Approximate values from a learned model for materials that may not exist

| Formula | Space group | Case | Functional | Result |
|---|---|---|---|---|
| trigonal Mo4 Ta3 W2 (0001) surface | P-3m1, trigonal | - | an ML model of the study of adsorption in HSE06+D4 (starting from r²SCAN's structures) | adsorption energy of H by HSE06+D4 -1.03 eV |
| monoclinic Au1 S3 Sc2 Ta14 Te1 (010) surface | Pc, monoclinic | - | ML-RPBE | adsorption energy of N by RPBE -1.25 eV |
| orthorhombic In1 Ni1 O2 (101) surface | Pmma, orthorhombic | - | ML-RPBE | adsorption energy of CH3 by RPBE 0.63 eV |
| rhombohedral Al1 O6 Y3 (21-34) surface | R-3, rhombohedral | - | ML-r2SCAN meta-GGA | adsorption energy of CO by r2SCAN -0.67 eV |
| cubic Ag3 Ir4 O12 (310) surface | Im-3, cubic | - | ML-RPBE | adsorption energy of OH by RPBE 0.43 eV |
| rhombohedral Cr1 O7 Pa2 (0001) surface | R-3m, rhombohedral | - | ML-RPBE | adsorption energy of H by RPBE -1.11 eV |
| V6InGaO18 | R-3 | (2-1-13) surface | an ML model of the study of adsorption in HSE06 (starting from r²SCAN+rVV10's structures) | adsorption energy of S by HSE06 1.02 eV |
| rhombohedral Au7 Bi1 (10-14) surface | R-3m, rhombohedral | - | ML-RPBE | adsorption energy of O by RPBE 1.79 eV |
| orthorhombic B4 Ir1 Rh4 Sr2 (111) surface | Fmmm, orthorhombic | - | ML-RPBE | adsorption energy of CO by RPBE -2.26 eV |
| trigonal As2 Cu2 Gd1 Li1 (0001) surface | P-3m1, trigonal | - | ML-RPBE | adsorption energy of O by RPBE 0.34 eV |
| tetragonal Ag5 Hg1 Se1 (001) surface | P4/mmm, tetragonal | - | an ML model of the study of adsorption in HSE06+D4 (starting from r²SCAN's structures) | adsorption energy of H2O by HSE06+D4 -0.33 eV |
| Hf2TaN3 | P-3m1 | (10-13) surface | ML-r2SCAN meta-GGA | adsorption energy of H by r2SCAN -1.03 eV |
| tetragonal Hg1 Pd9 Zr2 (112) surface | P4/mmm, tetragonal | - | ML-r2SCAN meta-GGA | adsorption energy of F by r2SCAN -1.49 eV |
| tetragonal Ba1 Ni2 O3 (001) surface | I41/amd, tetragonal | - | an ML model of the study of adsorption in HSE06 (starting from r²SCAN's structures) | adsorption energy of F by HSE06 -0.15 eV |
| orthorhombic Co2 Rh1 (100) surface | Cmcm, orthorhombic | - | ML-RPBE | adsorption energy of H by RPBE -0.39 eV |
| tetragonal Ge3 Hf8 O32 Si5 (001) surface | P-4, tetragonal | - | an ML model of the study of adsorption in HSE06+D4 (starting from r²SCAN's structures) | adsorption energy of H by HSE06+D4 0.50 eV |